Compound & Symmetry & Theory & ε″ (interband, 1.5 eV) \\
\hline
intermetallic Ni2TiIn & I4/mmm & ML-DFT (r2SCAN) & 19 \\
GaNiPd & P-62m & ML-DFT (r2SCAN) & 25 \\